# Learned estimates of DFT results for real and hypothetical materials (not simulated directly)

ML-r²SCAN predicts that a film of VN on H-terminated diamond(110) has an energy per unit interface area of 0.56 J/m2. ML-r²SCAN predicts that a film of PdGa on AlGaSb2(001) has an energy per unit interface area of 0.63 J/m2. ML-r²SCAN gives a film of Pt5Ga3 on AlGaN2(10-10) an energy per unit interface area of 1.32 J/m2. ML-r²SCAN gives a film of IrGa on Si(110), with interfacial S an energy per unit interface area of -0.15 J/m2. ML-r²SCAN gives a film of VNi2 on diamond(001) an energy per unit interface area of 3.53 J/m2. ML-r²SCAN predicts that a film of MgRh on ZnO(000-1) has an energy per unit interface area of -0.31 J/m2. ML-r²SCAN predicts that ErAs on BP(001) has an energy per unit interface area of 1.39 J/m2. ML-r²SCAN predicts that a film of NbGe2 on SiGe(110) has an energy per unit interface area of 1.16 J/m2. ML-r²SCAN gives a film of TiSi on CdS(000-1) an energy per unit interface area of -0.10 J/m2. ML-r²SCAN predicts that a film of Au2Ga on AlGaN2(000-1) has an energy per unit interface area of 1.34 J/m2. ML-r²SCAN gives a film of Ho on InP(001) an energy per unit interface area of -3.52 J/m2. ML-r²SCAN gives Lu3Si5 on GaP(110) an energy per unit interface area of 0.02 J/m2. ML-r²SCAN predicts that a film of NbNi3 on 3C-SiC(001) has an energy per unit interface area of 1.36 J/m2. ML-r²SCAN gives a film of Mg on 4H-SiC(000-1) an energy per unit interface area of 1.08 J/m2. ML-r²SCAN gives Zr2Rh on ZnSe(001) an energy per unit interface area of -0.30 J/m2. ML-r²SCAN gives a film of ScGe on H-terminated diamond(111) an energy per unit interface area of 0.16 J/m2. ML-r²SCAN predicts that a film of RhIn on Si(111) has an energy per unit interface area of -0.11 J/m2. ML-r²SCAN gives a film of PtCoO2 on GaP(001) an energy per unit interface area of -1.61 J/m2. ML-r²SCAN gives a film of Ti5Ge3 on F-terminated diamond(111) an energy per unit interface area of -4.05 J/m2. ML-r²SCAN predicts that a film of Sr5Ge3 on ZnS(001) has an energy per unit interface area of -1.49 J/m2. ML-r²SCAN gives a film of PdTe2 on BP(110) an energy per unit interface area of 1.47 J/m2. ML-r²SCAN gives a film of Pt2Te3 on AlN(000-1) an energy per unit interface area of 2.04 J/m2. ML-r²SCAN gives a film of TiNi on AlSb(110) an energy per unit interface area of 0.46 J/m2. ML-r²SCAN gives a film of Rh2Sb on InAlAs2(001) an energy per unit interface area of 0.57 J/m2. ML-r²SCAN gives a film of Cu2Sb on InGaP2(001) an energy per unit interface area of 0.51 J/m2. ML-r²SCAN predicts that YRh5 on ZnO(10-10) has an energy per unit interface area of -0.50 J/m2. ML-r²SCAN gives a film of HfC on GaAs(110) an energy per unit interface area of 0.73 J/m2. ML-r²SCAN predicts that CuTe on diamond(111) has an energy per unit interface area of 3.67 J/m2. ML-r²SCAN predicts that a film of TaPd3 on ZnO(0001) has an energy per unit interface area of 0.66 J/m2. ML-r²SCAN gives a film of RuAl on ZnSe(001) an energy per unit interface area of 1.04 J/m2. ML-r²SCAN predicts that a film of Nb3Ge on SiGe(001) has an energy per unit interface area of 0.67 J/m2. ML-r²SCAN predicts that a film of Ta3Sn on α-Ga2O3(0001) has an energy per unit interface area of -1.07 J/m2.